Task: estimate the ML-r2SCAN+rVV10 with HSE06 band edges result for Ru(0001) on KBr(110) (rock salt structure).
Answer: Schottky barrier height for electrons 2.08 eV

Q: What does ML-r2SCAN+rVV10 with HSE06 band edges give for Cu(001) in contact with MgF2(101)?
A: The Schottky barrier height for electrons is 3.11 eV.

Q: What does ML-r2SCAN+rVV10 with HSE06 band edges give for Mo(110) in contact with SnO2(101)?
A: The Schottky barrier height for electrons is -0.31 eV.

Q: What does ML-r2SCAN+rVV10 with HSE06 band edges give for Ir(111) in contact with CaO(110)?
A: The Schottky barrier height for electrons is 2.60 eV.

Q: What does ML-r2SCAN+rVV10 with HSE06 band edges give for Ba(110) in contact with SnO2(101)?
A: The Schottky barrier height for electrons is -0.57 eV.

Q: What does ML-r2SCAN+rVV10 with HSE06 band edges give for CuZn(110) on Nb2O5(110) (B-type pentoxide structure)?
A: The Schottky barrier height for electrons is 0.95 eV.

Q: What does ML-r2SCAN+rVV10 with HSE06 band edges give for In(101) on MgF2(101) (rutile structure)?
A: The Schottky barrier height for electrons is 2.68 eV.

Task: estimate the ML-r2SCAN+rVV10 with HSE06 band edges result for Nb(110) in contact with MgF2(101).
Answer: Schottky barrier height for electrons 2.70 eV

Task: estimate the ML-r2SCAN+rVV10 with HSE06 band edges result for Re(0001) in contact with Zr-terminated SrZrO3(010).
Answer: Schottky barrier height for electrons 1.91 eV

Q: What does ML-r2SCAN+rVV10 with HSE06 band edges give for W(110) in contact with KCl(110)?
A: The Schottky barrier height for electrons is 2.09 eV.

Task: estimate the ML-r2SCAN+rVV10 with HSE06 band edges result for In(101) in contact with YVO4(100).
Answer: Schottky barrier height for electrons 0.22 eV

Q: What does ML-r2SCAN+rVV10 with HSE06 band edges give for Ni(001) in contact with PbF2(111)?
A: The Schottky barrier height for electrons is 2.37 eV.